These notes report only estimates from a machine-learned model of what the named methods would give, not calculations or measurements. Some random noise has been added.

For the Mo_i defect at the junction of V3Si (A15) and Ge(110) (remark: an idealized interface), the interface segregation energy (lowest-energy interface site minus semiconductor bulk site) expected from ML-estimated r2SCAN is about -3.78 eV.
This section concerns the Ti_i defect attached to the Sn4V cluster in diamond cubic Si (Fd-3m) (remark: all defects neutral), whose interstitial trapping energy in ML-estimated HSE06 is 1.78 eV.
Checked the ML-estimated HSE06 interstitial trapping energy (energy before capture minus energy after, neutral charge states throughout) for a single C interstitial trapped by a complex of one vacancy and four P on adjoining lattice sites in diamond-cubic Ge (Fd-3m) and got 1.8 eV.
For the binding energy (positive if they attract) (between neutral defects) of the Br(Si)–Re(Ge) pair in zinc blende SiGe (an ordered alloy), ML-estimated HSE06 yields about 1.79 eV.
Within ML-estimated r2SCAN+rVV10, the interfacial work of separation for PtCoO2(11-20) coated with CuPd(110), with 13.9 Mn atoms per square nanometre at the boundary (remark: this method has passed no lab check, and failed one on pairs that react) comes to 4.2 J m-2.
ML-estimated r2SCAN puts the segregation energy (dopant energy at the best interface site minus that inside the semiconductor) for interstitial Cr sitting between the HfIr3 (relaxed from COD 1522740) film and the SiGe(110) surface (remark: an idealized interface) at about -1.4 eV.
Using ML-estimated HSE06, we find that the complex binding energy (> 0 is attractive) for neutral defects for a vacancy of Zn next to Ag on In's site in InGaZnO4 (P2/m, an ordered alloy) is 0.3 eV.
The table lists the ML-estimated HSE06 cluster binding energy (isolated neutral vacancy and dopants minus the neutral cluster) for a complex of one vacancy and three Te and one Bi on adjoining lattice sites in diamond-cubic Ge as 8.2 eV.
ML-estimated r2SCAN+rVV10 | the interface between Fe(110) and MoB(112) containing a sheet density of 1.0e15 P atoms per cm² (remark: this method has passed no lab check, and failed one on pairs that react) | relaxed adhesion energy (work per area to split the interface, minimized over which surface keeps the impurity) | about 2.33 J m-2
When the Zn-on-Ge substitution placed at the TaMoN-on-Ge(001) interface (remark: an idealized interface) is treated with ML-estimated r2SCAN, the segregation energy (dopant energy at the best interface site minus that inside the semiconductor) is -1.5 eV.
When a vacancy of O next to F on O's site in rhombohedral LaAlO3 (R-3c) is treated with ML-estimated HSE06, the Eb for neutral defects (energy released on pairing) is about -0.1 eV.
